Values estimated by a neural network for real and hypothetical materials (not calculations).

Calculations on glassy La–Zr–Si–Ta–O (32.3 at.% La, 2.3 at.% Zr, 2.3 at.% Si, 1.5 at.% Ta and 61.5 at.% O) with ML-r²SCAN+rVV10 (remark: a learned potential made the glass) yield a formation energy of -3.7 eV/atom. Calculations on amorphous Zn47Ga28Al25 oxide with ML-r²SCAN+rVV10 (remark: a learned potential made the glass) yield a formation energy of -2.1 eV/atom. Calculations on amorphous Hf42Zr36Al22 oxynitride with 8% N with ML-r²SCAN+rVV10 (remark: a learned potential made the glass) yield a formation energy of -3.4 eV/atom. Calculations on glassy AgSiSbS (atomic ratio Ag:Si:Sb:S = 9:15:13:63) with ML-r²SCAN+rVV10 (remark: a learned potential made the glass) yield a formation energy of -0.4 eV/atom. Calculations on amorphous Hf36Al35Si29 oxynitride with 50% N with ML-r²SCAN+rVV10 (remark: a learned potential made the glass) yield a formation energy of -2.3 eV/atom. With ML-r²SCAN+rVV10, we obtain for amorphous Se21In19Ga9Te51 (remark: a learned potential made the glass) a formation energy of -0.3 eV/atom. With ML-r²SCAN+rVV10, we obtain for glassy Si–In–O (21.7 at.% Si, 13.9 at.% In and 64.3 at.% O) (remark: a learned potential made the glass) a formation energy of -2.5 eV/atom. With ML-r²SCAN+rVV10, we obtain for amorphous Ta58La28Al14 oxide (remark: a learned potential made the glass) a formation energy of -3.3 eV/atom. With ML-r²SCAN, we obtain for a-NiFeSi (atomic ratio Ni:Fe:Si = 44:35:21) (remark: a learned potential made the glass) a formation energy of -0.2 eV/atom. With ML-r²SCAN+rVV10, we obtain for glassy Ti–Y–O (27.6 at.% Ti, 6.9 at.% Y and 65.5 at.% O) (remark: a learned potential made the glass) a formation energy of -3.5 eV/atom. Calculations on glassy ZrAsS (atomic ratio Zr:As:S = 3:14:83) with ML-r²SCAN+rVV10 (remark: a learned potential made the glass) yield a formation energy of 0.0 eV/atom. With ML-r²SCAN+rVV10, we obtain for glassy Zn–Al–Ga–O (39.2 at.% Zn, 5.7 at.% Al, 2.9 at.% Ga and 52.2 at.% O) (remark: a learned potential made the glass) a formation energy of -1.8 eV/atom. Calculations on amorphous Mo43N27Te25H5 at 2.864 g/cm³ with ML-r²SCAN+rVV10 (remark: a learned potential made the glass) yield a formation energy of -0.1 eV/atom. Calculations on glassy Zn–Hf–Ga–O (28.6 at.% Zn, 8.8 at.% Hf, 6.6 at.% Ga and 56 at.% O) with ML-r²SCAN+rVV10 (remark: a learned potential made the glass) yield a formation energy of -2.2 eV/atom. Calculations on glassy In–Ga–Ge–Sn–O (17.7 at.% In, 8.3 at.% Ga, 5.6 at.% Ge, 6 at.% Sn and 62.3 at.% O) with ML-r²SCAN+rVV10 (remark: a learned potential made the glass) yield a formation energy of -1.8 eV/atom. Calculations on glassy SiO (atomic ratio Si:O = 92:8, 2.240 g/cm3) with ML-r²SCAN+rVV10 (remark: a learned potential made the glass) yield a formation energy of -0.1 eV/atom. With ML-r²SCAN+rVV10, we obtain for amorphous Fe77Si14H9 at 2.629 g/cm³ (remark: a learned potential made the glass) a formation energy of 0.2 eV/atom. Calculations on amorphous Ge27As11Se58S4 with ML-r²SCAN+rVV10 (remark: a learned potential made the glass) yield a formation energy of -0.2 eV/atom. Calculations on amorphous Ta78Y16B6 oxynitride with 20% N with ML-r²SCAN+rVV10 (remark: a learned potential made the glass) yield a formation energy of -2.8 eV/atom. With ML-r²SCAN+rVV10, we obtain for glassy Si–W–Sr–O (14 at.% Si, 13.7 at.% W, 1.5 at.% Sr and 70.8 at.% O) (remark: a learned potential made the glass) a formation energy of -2.6 eV/atom. With ML-r²SCAN+rVV10, we obtain for glassy Ti–Zr–O (25 at.% Ti, 8.3 at.% Zr and 66.7 at.% O) (remark: a learned potential made the glass) a formation energy of -3.4 eV/atom. Calculations on amorphous W39Cu42Pt19 with ML-r²SCAN (remark: a learned potential made the glass) yield a formation energy of 0.2 eV/atom. With ML-r²SCAN+rVV10, we obtain for glassy Al–Sr–Zr–Nb–O (15.9 at.% Al, 11.9 at.% Sr, 10.3 at.% Zr, 1.6 at.% Nb and 60.3 at.% O) (remark: a learned potential made the glass) a formation energy of -3.4 eV/atom. Calculations on glassy AgSbSe (atomic ratio Ag:Sb:Se = 23:25:52) with ML-r²SCAN+rVV10 (remark: a learned potential made the glass) yield a formation energy of -0.1 eV/atom. With ML-r²SCAN, we obtain for a-CoWP (atomic ratio Co:W:P = 66:19:15) (remark: a learned potential made the glass) a formation energy of 0.0 eV/atom. With ML-r²SCAN+rVV10, we obtain for amorphous Hf61Cu29Nb10 oxide (remark: a learned potential made the glass) a formation energy of -3.1 eV/atom. Calculations on glassy InTeS (atomic ratio In:Te:S = 71:15:14) with ML-r²SCAN+rVV10 (remark: a learned potential made the glass) yield a formation energy of -0.2 eV/atom. With ML-r²SCAN+rVV10, we obtain for glassy Ta–Al–O (16.9 at.% Ta, 16.3 at.% Al and 66.8 at.% O) (remark: a learned potential made the glass) a formation energy of -3.1 eV/atom. With ML-r²SCAN+rVV10, we obtain for glassy Y–Zr–Si–O (25.6 at.% Y, 6 at.% Zr, 6 at.% Si and 62.4 at.% O) (remark: a learned potential made the glass) a formation energy of -3.7 eV/atom. With ML-r²SCAN, we obtain for amorphous Fe76Zr24 (remark: a learned potential made the glass) a formation energy of 0.0 eV/atom. With ML-r²SCAN+rVV10, we obtain for glassy GaGeSe (atomic ratio Ga:Ge:Se = 53:28:19) (remark: a learned potential made the glass) a formation energy of -0.1 eV/atom. With ML-r²SCAN+rVV10, we obtain for amorphous Pb47Sn9Te29Se15 (remark: a learned potential made the glass) a formation energy of -0.3 eV/atom.